Surrogate-model predictions for possibly hypothetical materials.

At the ML-r²SCAN level, amorphous Te61La36Ni3 oxynitride with 33% N (remark: a learned potential made the glass) shows a formation energy per atom of -1.68 eV/atom.
At the ML-r²SCAN level, a-Si$_{0.67}$Ta$_{0.22}$La$_{0.11}$O$_{x}$N$_{y}$ (N/(N+O) = 0.11) (remark: a learned potential made the glass) shows a formation energy per atom of -2.76 eV/atom.
At the ML-r2SCAN+D3 level, amorphous Ge9Si10Ga3Se78 (remark: a learned potential made the glass) shows a formation energy per atom of -0.18 eV/atom.
At the ML-r²SCAN level, amorphous Mg66Al21Ta13 oxide (remark: a learned potential made the glass) shows a formation energy per atom of -2.92 eV/atom.
According to ML-r2SCAN+D3, amorphous As32Ga6Se47Te15 (remark: a learned potential made the glass) has a formation energy per atom of -0.07 eV/atom.
According to ML-r²SCAN, a-SiO$_{2}$-MgO-Sc$_{2}$O$_{3}$ (28.4 mol% MgO and 13.6 mol% Sc$_{2}$O$_{3}$, balance SiO$_{2}$) (remark: a learned potential made the glass) has a formation energy per atom of -3.11 eV/atom.
According to ML-r²SCAN, a-SrO-Sc$_{2}$O$_{3}$-SiO$_{2}$ (18.6 mol% SiO$_{2}$ and 16.3 mol% Sc$_{2}$O$_{3}$, balance SrO) (remark: a learned potential made the glass) has a formation energy per atom of -3.25 eV/atom.
According to ML-r2SCAN+D3, a-As$_{10}$Ge$_{19}$Sb$_{25}$Se$_{46}$ (remark: a learned potential made the glass) has a formation energy per atom of -0.09 eV/atom.
At the ML-r²SCAN level, a-Mg$_{0.41}$Si$_{0.34}$Y$_{0.17}$Ta$_{0.08}$O$_{x}$N$_{y}$ (N/(N+O) = 0.4) (remark: a learned potential made the glass) shows a formation energy per atom of -2.30 eV/atom.
At the ML-r2SCAN+D3 level, a-Se$_{48}$Si$_{52}$ (remark: a learned potential made the glass) shows a formation energy per atom of -0.28 eV/atom.
At the ML-r²SCAN level, a-ZrO$_{2}$-Ga$_{2}$O$_{3}$-SiO$_{2}$-TiO$_{2}$ (17 mol% Ga$_{2}$O$_{3}$, 16.4 mol% SiO$_{2}$ and 14 mol% TiO$_{2}$, balance ZrO$_{2}$) (remark: a learned potential made the glass) shows a formation energy per atom of -2.96 eV/atom.
According to ML-r²SCAN, a-Si$_{0.37}$Y$_{0.32}$Al$_{0.31}$O$_{x}$N$_{y}$ (N/(N+O) = 0.25) (remark: a learned potential made the glass) has a formation energy per atom of -2.76 eV/atom.
At the ML-r2SCAN+D3 level, amorphous Sb22Ge13Se65 (remark: a learned potential made the glass) shows a formation energy per atom of -0.18 eV/atom.
According to ML-r2SCAN+D3, amorphous As19Si8Se36Te37 (remark: a learned potential made the glass) has a formation energy per atom of -0.03 eV/atom.
According to ML-r2SCAN+D3, a-Ge$_{13}$Sb$_{5}$Se$_{12}$Te$_{70}$ (remark: a learned potential made the glass) has a formation energy per atom of 0.04 eV/atom.
According to ML-r2SCAN+D3, a-S$_{60}$Se$_{21}$Si$_{19}$ (remark: a learned potential made the glass) has a formation energy per atom of -0.32 eV/atom.
At the ML-r²SCAN level, a-SrO-Ta$_{2}$O$_{5}$-SiO$_{2}$ (17.4 mol% SiO$_{2}$ and 16.3 mol% Ta$_{2}$O$_{5}$, balance SrO) (remark: a learned potential made the glass) shows a formation energy per atom of -3.18 eV/atom.
According to ML-r²SCAN, a-La$_{2}$O$_{3}$-SiO$_{2}$ (39.9 mol% La$_{2}$O$_{3}$, balance SiO$_{2}$) (remark: a learned potential made the glass) has a formation energy per atom of -3.43 eV/atom.
At the ML-r²SCAN level, a-SiO$_{2}$-Al$_{2}$O$_{3}$-Y$_{2}$O$_{3}$ (17.1 mol% Al$_{2}$O$_{3}$ and 9.5 mol% Y$_{2}$O$_{3}$, balance SiO$_{2}$) (remark: a learned potential made the glass) shows a formation energy per atom of -3.09 eV/atom.
According to ML-r²SCAN, amorphous As71Mg29 oxynitride with 32% N (remark: a learned potential made the glass) has a formation energy per atom of -1.61 eV/atom.
According to ML-r2SCAN+D3, a-Ga$_{8}$Ge$_{33}$S$_{59}$ (remark: a learned potential made the glass) has a formation energy per atom of -0.33 eV/atom.
According to ML-r2SCAN+D3, a-As$_{17}$Ge$_{20}$Se$_{63}$ (remark: a learned potential made the glass) has a formation energy per atom of -0.12 eV/atom.
At the ML-r2SCAN+D3 level, a-Ga$_{14}$Se$_{76}$Si$_{10}$ (remark: a learned potential made the glass) shows a formation energy per atom of -0.27 eV/atom.
According to ML-r2SCAN+D3, a-Ga$_{17}$Sb$_{8}$Te$_{75}$ (remark: a learned potential made the glass) has a formation energy per atom of -0.07 eV/atom.